Q: What does ML-r2SCAN+rVV10 give for Y5Al2Bi [I4/mcm]?
A: The bulk modulus B is 58 GPa.

Q: What does ML-r2SCAN give for one tellurium and one selenium atom with their lattice sites swapped in Cs4Te2Se3S [Pm] (charge: 0)?
A: The defect formation energy E_form of a closely spaced antisite pair is 0.11 eV.